ML-hybrid DFT (HSE06) predicts that amorphous Si0.39As0.3Te0.24Se0.07 (remark: a learned potential made the glass) has an estimated bandgap energy with band tails omitted of 1.80 eV.

ML-DFT-PBEsol predicts that a N2Sc3Tl(21-30) slab [No. 194] has a surface formation energy of 1.56 J/m^2.

ML-r2SCAN with hybrid band edges gives InAs with a P2Ti2O9 overlayer (remark: a learned potential made the glass; this method failed a lab check) a conduction-edge offset (insulator relative to the semiconductor) of 2.59 eV.

ML-r2SCAN+rVV10 predicts that amorphous Ge42Te33S25 (remark: a learned potential made the glass) has a formation energy per atom (E_form) of -0.06 eV atom⁻¹.

ML-hybrid DFT (HSE06) predicts that the S_P defect in P2Zn [No. 96] (remark: further charges may be stable) has a (+1/0) charge transition level above the VBM of 1.57 eV.

ML-r2SCAN+rVV10 gives Ti2N(110) (anti-rutile type) covered by Sb(0001) (remark: this method failed a lab check) a reversible work per unit area to separate the interface into two free surfaces of 2.35 J/m^2.

ML-r2SCAN+rVV10 with HSE06 band edges predicts that the N_S defect in CsKS3Sn [No. 12] (remark: further charges may be stable) has a (0/-1) charge transition level above the VBM of 1.83 eV.

ML-DFT (r2SCAN) predicts that the neutral Vac_Nb defect in Nb3O14PbY3 [No. 1] (niobium chemical potential at its upper limit) has an E_f of 14.02 eV.

ML-r2SCAN+rVV10 with HSE06 band edges gives the PtF4(100)/Ge(111) interface, lattice match 2 a valence band offset of the film with respect to the substrate of -1.87 eV.

ML-r2SCAN+rVV10, without spin-orbit coupling, averaged at 300 K, over all directions predicts that CuRbTe3Th [No. 63] has an avg. mh* of 0.81 m₀.

ML-r2SCAN+rVV10 with HSE06 band edges gives a Ti2N(210) contact to AgInO2(01-12) (remark: this method failed a lab check) a barrier height ΦBn of -0.25 eV.

ML-RPBE predicts that the (0001) surface of In7C3N3 [P63mc] has a ΔE_C (RPBE) of 3.93 eV.

ML-r2SCANh gives Al3SiTe4 [Cmc21] (remark: without LO-TO splitting) a highest optical phonon frequency at Γ of 472 cm-1.

ML-DFT (r2SCAN) gives the neutral Vac_N defect in N2SrZr4 [No. 63] (nitrogen chemical potential at its upper limit) an E_f of 4.26 eV.

ML-r2SCAN+rVV10 gives Au3HgInSc3Te4 [No. 139] an estimated band gap of 0.00 eV.

ML-DFT (r2SCAN) predicts that Al2Ge11Hf2Ni3Sr6 [No. 99] has a formation energy per atom of -0.56 eV atom⁻¹.